Estimated by a model fitted to DFT

Migration of the molybdenum interstitial in cubic gallium phosphide (GaP) in F-43m (zinc-blende, charge state +2) was studied in estimated r2SCAN meta-GGA, where its migration barrier equals 1.35 eV.